Estimated by a model fitted to DFT

compound; theory; remark; work of separation [J/m^2]
Fm-3m CaS(100) on Pnma SrHfO3(010); ML-r2SCAN+rVV10; -; 1.76
trigonal Ti6O (0001) on corundum-type Mg4Nb2O9 (0001); ML-r2SCAN+rVV10; this method failed a lab check: work of separation; 2.92
tetragonal trinickel phosphide (110) on orthorhombic yttrium fluoride (010); ML-r2SCAN+rVV10; this method failed a lab check: work of separation; 0.4
monoclinic Pt3Si (11-1) on cubic TiRu (100); ML-r2SCAN+rVV10; -; 5.05
rock-salt terbium arsenide (100) on tetragonal pentavanadium trisilicide (100); ML-r2SCAN+rVV10; -; 2.62
orthorhombic zinc germanium nitride (010) on orthorhombic molybdenum trioxide (100); ML-r2SCAN+rVV10; -; 0.82
rhombohedral Pt2Te3 (0001) on α-Ti2Se (100); ML-r2SCAN+rVV10; -; 1.63
rock-salt neodymium antimonide (100) on orthorhombic iridium monosilicide (101); ML-r2SCAN+rVV10; -; 1.84
I41md NbAs(103) on Pnma Ni3B(011); ML-r2SCAN+rVV10; -; 3.05
P6/mmm CoSn(10-10) on P63/mmc Ti(0001); ML-r2SCAN+rVV10; -; 4.19
hexagonal Ta4AlC3 (0001) on rhombohedral indium monoselenide (0001); ML-r2SCAN+rVV10; this method failed a lab check: work of separation; 1.57
cubic nickel monoaluminide (110) on hexagonal YCu5 (10-10); ML-r2SCAN+rVV10; -; 2.82